Calculated results with some random noise added

When substitutional Sr on the Hf sublattice paired with a V_O vacancy in monoclinic HfO2 is calculated with approximate HSE06 (remark: at or just beyond a band edge in HSE06), the position of the -2/-3 level above the VBM is 5.79 eV.